Estimated by a model fitted to DFT

Crystal, Space group, Case, Functional, Remark, Result
α-Al2O3, -, single S atom replacing O immediately neighbouring Hf on the Al sublattice, ML-predicted HSE06, shallow levels aren't counted, E(0/-1) − E_VBM 7.05 eV
4H-SiC, P63mc, nearest-neighbor pair of a C vacancy and a Bi atom occupying a Si site, ML-predicted HSE06, shallow levels aren't counted, transition level for -1/-2 relative to the VBM 2.94 eV
wurtzite GaN, -, Nb in place of one Ga atom beside Li at a Ga site, ML-HSE06, shallow levels aren't counted, transition level above valence band (0/-1) 3.04 eV
monoclinic HfO2, -, P occupying one O site immediately neighbouring the Mg_Hf substitutional defect, surrogate HSE06, shallow levels aren't counted, ε(+3/+1) referenced to the valence band edge 2.59 eV
bulk hexagonal BN, -, first-neighbour pair formed by the Ge-on-B substitution and the C-on-B substitution, ML-HSE06, shallow levels aren't counted, distance of the 0/-1 level below the conduction band 0.67 eV
Si, Fd-3m, "interstitial C atom with charge -1, diamond-cubic", estimated r2SCAN, -, migration barrier 0.62 eV
ZrSiO4, I41/amd, "interstitially diffusing As carrying total charge +3, zircon-type", surrogate r2SCAN, -, migration barrier 1.26 eV
monoclinic zirconium(IV) oxide, -, gallium at the zirconium position next to the vanadium interstitial, surrogate hybrid DFT (HSE06), -, complex binding energy for (Ga_Zr-vanadium_i) (q = +1) formed from Ga_Zr (q = -1) + vanadium_i (q = +2) (positive if bound) 1.18 eV
diamond (C), -, substitutional bismuth on the carbon sublattice next to oxygen on the carbon site, ML-HSE06, -, binding energy (positive if they attract) (Bi_C(+1) + O_C(0) → Bi_C–O_C(+1)) 4.03 eV
wurtzite AlN, -, nearest-neighbour pair of Fe substituting for Al and Cr at an interstitial site, ML-HSE06, shallow levels aren't counted, depth of the +3/+2 level below the CBM 5.19 eV
GaAs, F-43m, "C(As) diffusing via V(As) carrying total charge 0, zinc-blende", ML-estimated r2SCAN, -, migration barrier 2.54 eV
hexagonal La2O3, P-3m1, "nearest-neighbor pair of an extra, interstitial Cu atom and a Cd atom occupying a La site", ML-predicted HSE06, -, binding energy (attraction positive) for Cd_La(+1) + Cu_i(+2) → Cd_La–Cu_i(+3) 0.59 eV
HfZrO4, Pc, "B_Hf-O_i pair, an ordered alloy", ML-estimated HSE06, shallow levels aren't counted, position of the +2/+1 level above the VBM 0.8 eV
α-quartz GeO2, P3121, interstitial H next to interstitial Ni, surrogate HSE06, -, binding energy (positive if they attract) (between neutral defects) 0.45 eV
beta-Ga2O3, C2/m, Te on O's site next to interstitial Cl, estimated HSE06, -, energy gain upon Te_O(+4) + Cl_i(+1) → Te_O–Cl_i(+5) -0.57 eV
zinc-blende SiGe, -, "Sb on the Si site paired with a Fe interstitial, an ordered alloy", ML-HSE06, -, "binding energy, neutral complex from neutral partners 0.05 eV"